Machine-learning estimates (not first-principles results).

At the ML-r²SCAN with HSE06 band edges level, a B_O center in PdNa2O2 [Immm] (at the chemical potential limit most favorable to the defect) (remark: further charges may be stable) shows an energy of defect formation with the Fermi level at the gap centre of 6.13 eV. According to ML-r²SCAN with HSE06 band edges, Mg on Ge's site in MgGeO3 [Cmcm] (in the growth that favours it most) (remark: further charges may be stable) has an energy of defect formation with the Fermi level at the gap centre of 1.36 eV. At the ML-r²SCAN+rVV10 with HSE06 band edges level, a F_S center in SnZrS3 [Pnma] (at the chemical potential limit most favorable to the defect) (remark: further charges may be stable) shows an energy of defect formation with the Fermi level at the gap centre of 0.48 eV. At the ML-r²SCAN+rVV10 with HSE06 band edges level, interstitial As in In8BiAsSe9S2 [P-1] (in the growth that favours it most) (remark: further charges may be stable) shows an energy of defect formation with the Fermi level at the gap centre of 1.20 eV. At the ML model of the study of a defect (r²SCAN+rVV10, against HSE06's band edges) level, a B_i center in AgPS [Pbcn] (remark: further charges may be stable) shows a mid-gap defect formation energy in the most favourable chemical-potential limit of 2.82 eV. At the ML-r²SCAN+rVV10 with HSE06 band edges level, S vacancy in SnGeS4 [I-4] (in the growth that favours it most) (remark: further charges may be stable) shows an energy of defect formation with the Fermi level at the gap centre of 1.04 eV. At the ML-r²SCAN with HSE06 band edges level, O on Sb's site in ScNiSb [F-43m] (in the growth that favours it most) (remark: further charges may be stable) shows an energy of defect formation with the Fermi level at the gap centre of 5.19 eV. According to an ML model of the study of a defect (r²SCAN, against HSE06's band edges), a H_i center in Sn3GeO5 [P21] (remark: further charges may be stable) has a mid-gap defect formation energy in the most favourable chemical-potential limit of 1.18 eV. According to ML-r²SCAN with HSE06 band edges, a V_F center in Sr2TeF2 [I4/mmm] (at the chemical potential limit most favorable to the defect) (remark: further charges may be stable) has an energy of defect formation with the Fermi level at the gap centre of 0.39 eV. According to ML-r²SCAN with HSE06 band edges, interstitial H in CaF2 [Pnma] (in the growth that favours it most) (remark: further charges may be stable) has an energy of defect formation with the Fermi level at the gap centre of 2.07 eV. According to ML-r²SCAN with HSE06 band edges, an Ag_Cu center in CuSrAsSe3 [P21/m] (at the chemical potential limit most favorable to the defect) (remark: further charges may be stable) has an energy of defect formation with the Fermi level at the gap centre of 0.14 eV. At the ML model of the study of a defect (r²SCAN+rVV10, against HSE06's band edges) level, a N_Se center in HgMgSeS [R3m] (remark: further charges may be stable) shows a mid-gap defect formation energy in the most favourable chemical-potential limit of 3.40 eV. At the ML-r²SCAN with HSE06 band edges level, an Er_Ho center in CsK2HoP2O8 [P-3m1] (at the chemical potential limit most favorable to the defect) (remark: further charges may be stable) shows an energy of defect formation with the Fermi level at the gap centre of -0.15 eV. According to an ML model of the study of a defect (r²SCAN+rVV10, against HSE06's band edges), a H_i center in β-Al2Ca3N4 (remark: further charges may be stable) has a mid-gap defect formation energy in the most favourable chemical-potential limit of 1.08 eV. At the ML-r²SCAN with HSE06 band edges level, an Al_Si center in YDS [C2/m] (at the chemical potential limit most favorable to the defect) (remark: further charges may be stable) shows an energy of defect formation with the Fermi level at the gap centre of 0.20 eV. At the ML-r²SCAN with HSE06 band edges level, a Zr_i center in ZrCa2O4 [Pbam] (at the chemical potential limit most favorable to the defect) (remark: further charges may be stable) shows an energy of defect formation with the Fermi level at the gap centre of 0.80 eV. At the ML model of the study of a defect (r²SCAN+rVV10, against HSE06's band edges) level, a Se_Br center in PdTl2Br4 [Cmce] (remark: further charges may be stable) shows a mid-gap defect formation energy in the most favourable chemical-potential limit of 0.89 eV. According to an ML model of the study of a defect (r²SCAN, against HSE06's band edges, with one trapped carrier's self-interaction removed), a Ge_Y center in yttrium trifluoride [Pnma] (remark: further charges may be stable) has a mid-gap defect formation energy in the most favourable chemical-potential limit of 1.49 eV. According to ML-r²SCAN+rVV10 with HSE06 band edges, O on Te's site in Sr4Te3As2Se10 [Cccm] (in the growth that favours it most) (remark: further charges may be stable) has an energy of defect formation with the Fermi level at the gap centre of 1.33 eV. At the ML model of the study of a defect (r²SCAN, against HSE06's band edges) level, a Si_i center in In2Cu2SeS3 [C2] (remark: further charges may be stable) shows a mid-gap defect formation energy in the most favourable chemical-potential limit of 3.18 eV. According to ML-r²SCAN+rVV10 with HSE06 band edges, a C_As center in Ga2InAs3 [P3] (at the chemical potential limit most favorable to the defect) (remark: further charges may be stable) has an energy of defect formation with the Fermi level at the gap centre of 1.86 eV. At the ML-r²SCAN with HSE06 band edges level, a La_Ca center in calcium nitride fluoride [Fd-3m] (at the chemical potential limit most favorable to the defect) (remark: further charges may be stable) shows an energy of defect formation with the Fermi level at the gap centre of -0.21 eV. At the ML-r²SCAN+rVV10 with HSE06 band edges level, a Mg_i center in ordered MgTe0.75Se0.25 [Pmn21] (at the chemical potential limit most favorable to the defect) (remark: further charges may be stable) shows an energy of defect formation with the Fermi level at the gap centre of 0.69 eV. At the ML-r²SCAN with HSE06 band edges level, an Ag_i center in C8H8N6O3 [P-1] (at the chemical potential limit most favorable to the defect) (remark: further charges may be stable) shows an energy of defect formation with the Fermi level at the gap centre of 1.61 eV. According to ML-r²SCAN with HSE06 band edges, a N_S center in HgAg4Ge2S7 [Cc] (at the chemical potential limit most favorable to the defect) (remark: further charges may be stable) has an energy of defect formation with the Fermi level at the gap centre of 2.65 eV. According to ML-r²SCAN+rVV10 with HSE06 band edges, S vacancy in W3Se2S4 [Fmmm] (in the growth that favours it most) (remark: further charges may be stable) has an energy of defect formation with the Fermi level at the gap centre of 2.08 eV. At the ML-r²SCAN+rVV10 with HSE06 band edges level, a Li_Cd center in ordered Mg0.25Cd0.75Se [P-43m] (at the chemical potential limit most favorable to the defect) (remark: further charges may be stable) shows an energy of defect formation with the Fermi level at the gap centre of 0.40 eV. According to an ML model of the study of a defect (r²SCAN+rVV10, against HSE06's band edges, with one trapped carrier's self-interaction removed), a Zn_Al center in Al2Te2Se [Cc] (remark: further charges may be stable) has a mid-gap defect formation energy in the most favourable chemical-potential limit of 0.16 eV. According to an ML model of the study of a defect (r²SCAN, against HSE06's band edges), an Al_i center in Zn3Mg3Te4Se2 [P-4m2] (remark: further charges may be stable) has a mid-gap defect formation energy in the most favourable chemical-potential limit of 2.44 eV. At the ML-r²SCAN with HSE06 band edges level, a H_i center in pyrochlore thulium dititanate (at the chemical potential limit most favorable to the defect) (remark: further charges may be stable) shows an energy of defect formation with the Fermi level at the gap centre of 0.57 eV. At the ML model of the study of a defect (r²SCAN, against HSE06's band edges) level, a B_C center in Al4ScRbCSSe5 [Cm] (remark: further charges may be stable) shows a mid-gap defect formation energy in the most favourable chemical-potential limit of 0.76 eV. According to ML-r²SCAN with HSE06 band edges, a Sn_Ga center in gallium(III) arsenide [P63mc] (at the chemical potential limit most favorable to the defect) (remark: further charges may be stable) has an energy of defect formation with the Fermi level at the gap centre of 0.38 eV.